Machine-learning estimates (not first-principles results):

| Formula | Symmetry | Case | Method | Remark | Result |
|---|---|---|---|---|---|
| Sc₂TlPoGeTe₅Pb₂ | P1̄ | - | ML-r2SCAN+rVV10 | - | κL (avg., isotopically pure, 300 K, r2SCAN-BTE) 0.48 W/m·K |
| Sr3Pd | P21/c | - | ML-r2SCAN+rVV10 | - | G 9.8 GPa |
| Sc₃TiTa₄C₈ (scandium titanium tantalum carbide) | R3̄m | (0001)-oriented surface | ML-r2SCAN meta-GGA | - | work function 2.75 eV |
| Al0.8125Ga0.1875As/Al0.875Ga0.125As on GaSb(110) | - | - | ML-HSE06 + SOC | this method failed a lab check | conduction band lineup (Al₀.₈₇₅Ga₀.₁₂₅As measured from Al₀.₈₁₂₅Ga₀.₁₈₇₅As) 0.05 eV |